Ti4TaRh3 intermetallic (P4/mmm, No. 123) was studied in ML-r2SCAN, where its modulus of rigidity equals 50 GPa.
Within ML-r2SCAN, Hf2Pd9Ag intermetallic (P4/mmm, No. 123) is found to have a modulus of rigidity of 68 GPa.
Within ML-r2SCAN+rVV10, lanthanum yttrium oxide (La5Y2O12) (C2/m, No. 12) is found to have a modulus of rigidity of 46.4 GPa.
Within ML-r2SCAN+rVV10, Sc5AsS4 (Immm) is found to have a modulus of rigidity of 63 GPa.
Within ML-r2SCAN+rVV10, RbVTe2 (C2/c) is found to have a modulus of rigidity of 7.0 GPa.
Mg2Zr5TaCo8Ni20 (R3m, No. 160) was studied in ML-r2SCAN, where its modulus of rigidity equals 82 GPa.
Li2Cu8Mg2P4S13 (I222) was studied in ML-r2SCAN, where its modulus of rigidity equals 26.1 GPa.
Ba4Ag5Bi intermetallic (P4/mmm, No. 123) was studied in ML-r2SCAN, where its modulus of rigidity equals 13.3 GPa.